Estimated by a model fitted to DFT

Within estimated r2SCAN+rVV10, RbHoS₂(0001) with a cubic GeTe(100) overlayer is found to have a work of separation of 0.2 J m⁻². Within estimated r2SCAN+rVV10, ZrSiS(001) with a hexagonal Co(0001) overlayer is found to have a work of separation of 1.8 J m⁻². Within estimated r2SCAN+rVV10, ZrGeTe₄(010) with a NaLuS₂(10-14) overlayer is found to have a work of separation of 0.3 J m⁻². Within estimated r2SCAN+rVV10, Pt(001) on TaN-ended Ta2N(−12−11) (ε-Fe2N structure) (remark: this method has passed no lab check, and failed one on pairs that react) is found to have a work of separation of 5.4 J m⁻². P21/m PbTi3O7(100) on R-3m Ba2NF(0001) was studied in estimated r2SCAN+rVV10, where its work of separation equals 0.9 J m⁻². I4/mcm CuAl2(110) on Pm-3m BaZrO3(110) was studied in estimated r2SCAN+rVV10 (remark: this method failed a lab check: work of separation), where its work of separation equals 1.6 J m⁻². Within estimated r2SCAN+rVV10, a film of RuAl(110) on anti-CdI2-structured Ta₂C(0001) (remark: this method has passed no lab check, and failed one on pairs that react) is found to have a work of separation of 5.3 J m⁻². Rb₂PtC₂(10-10) with a Si(100) overlayer was studied in estimated r2SCAN+rVV10, where its work of separation equals 0.9 J m⁻². a film of Mg(0001) on TiO₂(101) (rutile type) was studied in estimated r2SCAN+rVV10 (remark: this method failed a lab check: a work of adhesion's change between two substrates), where its work of separation equals 1.3 J m⁻². Hf₃AlN(001) with a NbB(010) overlayer was studied in estimated r2SCAN+rVV10, where its work of separation equals 4.3 J m⁻². Within estimated r2SCAN+rVV10, cubic GeTe(110) with an AgLaOS(001) overlayer is found to have a work of separation of 1 J m⁻². Si₂N₂O(010) with a RbNdSe₂(10-14) overlayer was studied in estimated r2SCAN+rVV10, where its work of separation equals 1.6 J m⁻². Au(111) with an YZn(111) overlayer was studied in estimated r2SCAN+rVV10, where its work of separation equals 3.3 J m⁻². Within estimated r2SCAN+rVV10, SnO₂(100) with a Th(100) overlayer (remark: this method failed a lab check: work of separation) is found to have a work of separation of 5 J m⁻². Within estimated r2SCAN+rVV10, Fm-3m Au(111) on I4/mmm KAgO(110) (remark: this method failed a lab check: work of separation) is found to have a work of separation of 0.7 J m⁻². Within estimated r2SCAN+rVV10, AlGaN₂(100) [wurtzite (11-20)] with a Hf₅Ge₃(10-10) overlayer (remark: this method failed a lab check: work of separation) is found to have a work of separation of 3.2 J m⁻². Ge(100) with a LaSeF(10-10) overlayer was studied in estimated r2SCAN+rVV10, where its work of separation equals 0.5 J m⁻². InP(110) with a WS₂(0001) overlayer was studied in estimated r2SCAN+rVV10, where its work of separation equals 0.3 J m⁻². a film of Au(111) on antifluorite-structured Na₂O(110) was studied in estimated r2SCAN+rVV10 (remark: this method failed a lab check: a work of adhesion's change between two substrates), where its work of separation equals 0.9 J m⁻². Fm-3m Rh2P(110) on P4/mmm TiAl(110) was studied in estimated r2SCAN+rVV10, where its work of separation equals 3.8 J m⁻². Within estimated r2SCAN+rVV10, a film of In(101) on wurtzite-structured GaN(10−10) (remark: this method failed its lab check) is found to have a work of separation of 1.3 J m⁻². P4132 Ta3Al2C(100) on R-3c Ni3C(10-14) was studied in estimated r2SCAN+rVV10, where its work of separation equals 5.1 J m⁻². Pb₃O₄(100) with a Li(110) overlayer was studied in estimated r2SCAN+rVV10 (remark: this method failed a lab check: work of separation), where its work of separation equals 4.1 J m⁻². Within estimated r2SCAN+rVV10, ZrN(100) with a LuIr₂(100) overlayer is found to have a work of separation of 2.9 J m⁻².